Neural-network predictions for materials that may not exist:

K₃RbAs₂O₅ [Cm] by ML-DFT-r2SCAN -> low-frequency dielectric constant 7.3
Sr₂BZr₃O₅N₃ [R3] by ML-DFT-HSE06 -> low-frequency dielectric constant 21.2